At the ML-r²SCAN level, Sc4Pt2LiZn in P-3m1 shows a CIELAB lightness L* of 68.1.
According to ML-r²SCAN, AuPtPd4 in Pmma has a CIELAB lightness L* of 86.2.
At the ML-r²SCAN level, Er4Rh7V6 in Fm-3m shows a CIELAB lightness L* of 80.4.
According to ML-r2SCAN+rVV10, Sr2Au2P in R-3 has a CIELAB lightness L* of 70.5.
According to ML-r²SCAN, La2NaLi8 in P4/nbm has a CIELAB lightness L* of 88.2.
At the ML-r²SCAN level, V25Fe12Co8Au5 in P-1 shows a CIELAB lightness L* of 80.7.
According to ML-r²SCAN, ZrPtRh in Cmcm has a CIELAB lightness L* of 77.9.
According to ML-r²SCAN, Ca3Ag2Al4 in Immm has a CIELAB lightness L* of 83.7.